* Mo5O8Rb (space group C2/m): ML-DFT-HSE06 predicted E_g 0.94 eV